The numbers that follow are not calculations or measurements: all are machine-learned estimates of what the specified method would give. Some random noise has been added.

If you need the separation energy per unit area (after relaxation, impurity kept on the side that minimizes the energy) for the CuAu(101)/rutile-type ZnF2(110) boundary decorated with 0.40 ML of C (remark: not checked against measurements), ML-r2SCAN gives about 0.30 J/m².
At the ML-r2SCAN level, the impurity-modified work of separation for the interface between Ag(001) and SnO2(110) (rutile structure) containing a sheet density of 1.2e15 C atoms per cm² (remark: not checked against measurements) is 0.3 J/m².
Density functional theory with ML-HSE06 puts the neutral-pair binding energy for interstitial H with the Sr_Si substitutional defect as its nearest neighbour in Si (Fd-3m) at about 2.43 eV.
If ML-HSE06 is used for Sr substituting for Zn and S at an interstitial site on neighbouring sites in ZnS (F-43m), the resulting association energy (energy released on pairing, with all species neutral) is 0.7 eV.
The ML-r2SCAN prediction for the interface segregation energy (referenced to the dopant inside the semiconductor, negative if the best interface site attracts it) of one Zn atom in place of a host Si atom at the junction of Yb3Ge5 and Si(111) (remark: an idealized interface) is about -1.4 eV.
The ML-r2SCAN prediction for the dopant segregation energy (best interface site relative to the semiconductor interior, negative if the interface is preferred) of an extra Cr atom between lattice sites at the interface of Si(001) with an overlayer of Ni2Ga3 (remark: an idealized interface) is -1.81 eV.
For Ru(0001) on B-ended aluminium diboride-type HfB2(0001) with 1.0e15 O atoms per square centimetre between them (remark: this method has passed no lab check, and failed one on pairs that react), the relaxed work of separation (impurity left on the energetically preferred surface) expected from ML-r2SCAN+rVV10 is 1.59 J/m².
Next is substitutional B on the Si site at an interface site in the Mo3Ge/SiGe(110) stack (remark: an idealized interface), where ML-r2SCAN puts the best-site segregation energy (interface minus semiconductor interior) at -1.0 eV.
For an interstitial H atom and one Br atom in place of a host Ge atom on neighbouring sites in SiGe, we find the ML-HSE06 complex binding energy (sum of the two neutral formation energies minus that of the neutral pair) to be 2.5 eV.
